Learned estimates of DFT results (not calculations)

formula & symmetry & method & result \\
\hline
Sr2Mo3O8 & P6_3mc, #186 & ML-r²SCAN+U & mean linear thermal expansion at 300 K 5.0 ppm/K \\
YGaP2 & P-4m2, #115 & ML-r²SCAN & mean linear thermal expansion at 300 K 8.0 ppm/K \\
MgZr6Co3C5 & R-3m, #166 & ML-r²SCAN, quasi-harmonic to first order & mean linear thermal expansion at 300 K by r2SCAN 6.7 10⁻⁶/K \\
TiMo2C2 & C2/c, #15 & ML-r²SCAN, quasi-harmonic to first order & mean linear thermal expansion at 300 K by r2SCAN 5.2 10⁻⁶/K \\
SiSn3As12 & P6_3/mmc, #194 & ML-r²SCAN, quasi-harmonic to first order & mean linear thermal expansion at 300 K by r2SCAN 11.3 10⁻⁶/K \\
Zn2ZrO4 & Pbam, #55 & ML-r²SCAN, quasi-harmonic to first order & mean linear thermal expansion at 300 K by r2SCAN 10.4 10⁻⁶/K \\
TaW7 & Im-3m, #229 & ML-r²SCAN & mean linear thermal expansion at 300 K 4.4 ppm/K \\
PtAu3 & Fm-3m & ML-r²SCAN & mean linear thermal expansion at 300 K 14.9 ppm/K \\
Mn3Co2Sn3 & P6_3/mcm, #193 & ML-r²SCAN, quasi-harmonic to first order & mean linear thermal expansion at 300 K by r2SCAN 16.8 10⁻⁶/K \\
Sc2Mn2Nb16Al3Fe3 & R-3m, #166 & ML-r²SCAN, quasi-harmonic to first order & mean linear thermal expansion at 300 K by r2SCAN 7.2 10⁻⁶/K \\
ScMn21Si7Ge2 & P1, #1 & ML-r²SCAN & mean linear thermal expansion at 300 K 14.2 ppm/K \\
Li4Y3AsS8 & R-3m & ML-r²SCAN+rVV10, quasi-harmonic to first order & mean linear thermal expansion at 300 K by r2SCAN 22.8 10⁻⁶/K \\